# A fitted model's guesses for materials that may not exist (not simulated directly)

NiIrAg in Cmcm by ML-DFT (r2SCAN) → T_lum (film thickness 10 nm) 17.2 %
SrRhIrSn2 in P4/nmm by ML-r2SCAN+rVV10 → magnetic moment per atom 0.000 μB per atom
Ti4MnGe5 in I4/m by ML-DFT (r2SCAN) → largest local moment 3.17 μ_B
Rb2La2Ag2Te5 in C2/m, (10-1) slab, from the bulk band edges by ML-hybrid DFT (HSE06) → conduction band minimum below the vacuum level 3.02 eV
Ba2MgAu4Ru3 in P-4m2 by ML-DFT (r2SCAN) → plasma frequency along the direction where it is highest 3.35 eV
MnRuRhAl in F-43m by ML-DFT (r2SCAN) → intensity reflection coefficient at 450 nm 51.2 %
Sr4GaSi3 in Pmm2 by ML-DFT (r2SCAN) → B/G ratio 1.31
Mn3W2Ru in P4/mmm by ML-DFT (r2SCAN) → intensity reflection coefficient at 450 nm 57.4 %